Crystal  Method  Remark  Electron barrier from the first layer into the second [eV]
In0.1875Ga0.8125As0.3125Sb0.6875/In0.6875Al0.3125As0.125P0.875, strained to GaAs (001)  ML-HSE06 with spin–orbit coupling  this method failed a lab check  0.17
Al0.1875Ga0.8125As0.75P0.25/ZnxCd1−xSe (x = 0.125), strained to InP (001)  ML-HSE06 with spin–orbit coupling  this method failed a lab check  -0.52
InxAl1−xSb (x = 0.1875)/In0.125Al0.5625Ga0.3125As0.3125Sb0.6875, strained to In0.125Al0.875Sb (001)  ML-HSE06 with spin–orbit coupling  this method failed a lab check  -0.46
InxAl1−xSb (x = 0.0625)/AlSb, strained to In0.25Al0.75As (001)  ML-HSE06 with spin–orbit coupling  this method failed a lab check  0.01